A fitted model's guesses for possibly hypothetical materials (not first-principles results).

At the ML-r2SCAN+rVV10 level, CuAu(101) in contact with lead tungstate (101) (remark: this method failed a lab check) shows a work of separation of 0.6 J/m².
According to ML-DFT-r2SCAN, a (103)-oriented surface of TiPdW₂ (Immm, No. 71) has a work function of 4.3 eV.
According to ML-DFT-r2SCAN, CaNiAl₂ (P1̄, No. 2) has a shear modulus of 39 GPa.
According to ML-DFT-r2SCAN, amorphous Co45P30Fe25 (remark: a learned potential made the glass) has a density of 7.4 g/cm³.
According to ML-DFT-r2SCAN, DyPtSb (P1, No. 1) (at a temperature of 300 K) has an isotopically pure lattice thermal conductivity of 3 W/(m K).
According to ML-r2SCAN+U, a (101)-oriented surface of Ca₃Co(SeO₃)₄ (I4₁/a, No. 88) (from the bulk band edges) has an ionization energy of 6.1 eV.
According to ML-HSE06 + SOC, gallium arsenide/Si₀.₃₁₂₅Ge₀.₆₈₇₅, (110) orientation, at the in-plane lattice constant of Si (remark: this method failed a lab check) has an electron barrier from the first layer into the second of -0.2 eV.
At the ML-DFT-r2SCAN level, Sr₂MgWO₆ (I4/m, No. 87) shows an estimated band gap of 3.5 eV.
At the ML-DFT-r2SCAN level, Cs2InSeF9 (R32) shows a hole mass of 22 m_e.
At the ML-r2SCAN+rVV10 level, a bilayer of FeBr₂ (remark: this method failed a lab check) shows a work of separation of 0.21 J/m².
According to ML-r2SCAN+rVV10, hafnium tungsten oxynitride glass (Hf₀.₈₄W₀.₁₆O₁.₅₁₈N₀.₄₂₈) (remark: a learned potential made the glass) has a density of 9.2 g/cm³.
According to ML-HSE06 + SOC, germanium/Si₀.₈₁₂₅Ge₀.₁₈₇₅, (110) orientation, at the in-plane lattice constant of Ge (remark: this method failed a lab check) has an electron barrier from the first layer into the second of -0.3 eV.